| crystal | space group | method | mean electron mass [m_e] |
|---|---|---|---|
| LiAlSeS | Cc | ML-r2SCAN | 0.40 |